Estimates, from a fitted model

For each compound: ML-estimated E_g [eV]; ML-estimated volume per atom [Å³]; ML-estimated Debye temperature [K]; ML-estimated dielectric constant
AlSnAsSe = 1.01, 25.3, 230, 14
Sr2TmAlTe5 = 1.53, 32.7, 190, 14
Cu0.88Ga0.815Ge0.1615Si0.0085S2 = 2.20, 18.88, 350, 9
Na2Sc6Zn5S15 = 2.28, 20.2, 340, 15
LiIn2CsSe4 = 2.48, 30.5, 180, 9
BaYAgO3 = 3.41, 17.41, 300, 15
AgBiSnSe3 = 0.52, 26.2, 160, 54
CuGa0.3Cr0.7O2 = 2.93, 10.96, 460, 10